Rough figures, taken from calculations and perturbed at random.

The approximate HSE06 transition level above valence band (+2/+1) for B_{Si}–V_{O} in HfSiO4 (No. 141) is about 0.11 eV.
The approximate HSE06 result for the transition level above valence band (0/-1) of F on O's site next to N on O's site in HfZrO4 (Pc, an ordered alloy) is 5.18 eV.
Within approximate PBE0, the transition level above valence band (0/-1) for La_{Hf}–Mg_{Hf} in polar orthorhombic HfO2 (No. 29) comes to 0.81 eV.
Our approximate PBE0 estimate of the transition level above valence band (0/-1) for Hf_{Si}–O_{i} in α-quartz SiO2 (No. 154) is about 3.06 eV.
The short answer is that the approximate HSE06 transition level above valence band (+1/0) for Zn_{In}–Zr_{In} in bixbyite In2O3 is -0.16 eV.
Checked the approximate HSE06 transition level above valence band (0/-1) for C on O's site next to interstitial Li in monoclinic HfO2 (P21/c) and got 2.26 eV.
We consider C_{O}–N_{O} in ordered Hf0.5Zr0.5O2 (No. 7, compositionally ordered alloy) (remark: a level of C_O–N_O may be missing), for which the approximate HSE06 transition level above valence band (0/-1) is about 3.87 eV.
Approximate r²SCAN puts the transition level above valence band (-2/-3) for B_{C}–V_{C} in diamond (C) (remark: B_C–v_C(-3) may not be converged) at 4.0 eV.
